README: all listed values are machine-learned estimates of what the stated method would give and should not be cited as calculations or measurements. Some random noise has been added.

Density functional theory with surrogate HSE06 hybrid DFT puts the Eb (> 0 is attractive) for neutral defects for Ni on Ge's site next to interstitial Sc in zinc-blende SiGe (F-43m, an ordered alloy) at 2.4 eV.
Estimated attachment energy (one extra neutral interstitial joining a neutral cluster, positive if bound) for diamond cubic Si (No. 227) containing the Ti_i defect attached to a vacancy decorated with three C on adjacent substitutional sites (surrogate HSE06 hybrid DFT): 4.2 eV.
For a system consisting of a substitutional Hf impurity paired with Pt in an interstitial position in germanium, the surrogate HSE06 hybrid DFT pair binding energy for neutral pair from neutral constituents (positive means attraction) is 2.2 eV.
System: interstitial C next to interstitial W in zinc-blende SiGe (F-43m, an ordered alloy); functional: surrogate HSE06 hybrid DFT; E_bind (neutral defects, positive means attraction): about 1.6 eV.
In this work, the binding energy (positive if they attract) (between neutral defects) for the Sc–O complex (Sc(Si)–O(i)) in zinc-blende SiGe (ordered alloy phase) at the surrogate HSE06 hybrid DFT level is 1.1 eV.
At the surrogate HSE06 hybrid DFT level, the incremental binding energy (separate cluster and interstitial minus the combined complex, all neutral) for one vanadium atom in an interstitial position bound to a complex of one vacancy and three Se on adjoining lattice sites in Si (elemental silicon) is about 1.4 eV.
For a system consisting of a nearest-neighbor Ni_{Si}–S_{Si} pair in diamond cubic silicon (No. 227), the surrogate HSE06 hybrid DFT Eb (neutral pair from neutral constituents, energy released on pairing) is 2.5 eV.
The neutral-interstitial binding energy for interstitial Zn attached to the Be4V complex in Si-I, according to surrogate HSE06 hybrid DFT, is 3.0 eV.
Based on surrogate HSE06 hybrid DFT, the binding energy (positive if bound) for neutral pair from neutral constituents for Ba incorporated on the Si sublattice adjacent to Ba incorporated on the Ge sublattice (Ba_Si–Ba_Ge) in zinc-blende SiGe (F-43m, alloy with ordered site occupancy) is estimated at 2.4 eV.
Our surrogate HSE06 hybrid DFT estimate of the association energy for neutral defects (positive if bound) for the Sr-W pair (Sr$_{Si}$–W$_{Si}$) in zincblende Si$_{0.5}$Ge$_{0.5}$ (compositionally ordered alloy) is about 0.90 eV.
